Surrogate-model predictions

Formula, Space group, System, Method, Remark, Result
Si, -, (S_{Si} + Cuᵢ) complex, ML-predicted DFT-HSE06, shallow levels aren't counted, E(0/+1) - E_VBM 0.83 eV
rutile GeO2, P42/mnm, Cu on Ge's site next to Na on Ge's site, ML-DFT-HSE06, shallow levels aren't counted, E(-2/-1) - E_VBM 1.33 eV
gallium nitride GaN, -, (Ge_{Ga} + Gaᵢ) complex, ML-predicted DFT-HSE06, shallow levels aren't counted, E(+2/+4) - E_VBM 1.35 eV
gallium arsenide GaAs, -, (Ag_{Ga} + Si_{Ga}) complex, estimated DFT-HSE06, shallow levels aren't counted, E(-1/0) - E_VBM 0.34 eV
aluminum nitride AlN, -, (Na_{Al} + Sn_{Al}) complex, ML-predicted DFT-HSE06, shallow levels aren't counted, E(-3/-1) - E_VBM 5.34 eV
diamond-cubic Ge, Fd-3m, interstitial Ge next to interstitial Ge, surrogate DFT-HSE06, shallow levels aren't counted, E(0/+2) - E_VBM 0.22 eV
indium gallium zinc oxide InGaZnO₄, P2/m, "(Vac_{Ga} + Vac_{Ga}) complex, ordered alloy", surrogate DFT-HSE06, shallow levels aren't counted, E(-5/-3) - E_VBM 2.66 eV
zinc-blende SiGe, F-43m, "vacancy of Si next to interstitial K, an ordered alloy", ML-predicted DFT-HSE06, shallow levels aren't counted, E(-2/-1) - E_VBM 0.71 eV